Surrogate-model predictions

We ran ML-estimated r2SCAN+rVV10 on CoSi$_{2}$(110) on top of ZnTiO$_{3}$(10$\bar{1}$4) (remark: this method failed a lab check: work of separation) and found that its separation work is 1.41 J/m².